# Values estimated by a neural network for possibly hypothetical materials

With ML-r²SCAN, we obtain for ScAgSn in P-62m a ΔH$_f$ of -0.5 eV/atom.

With an ML model of a learned potential, we obtain for a-Y$_{0.16}$Ge$_{0.3}$Se$_{0.54}$ a density of 4.7 g/cm³.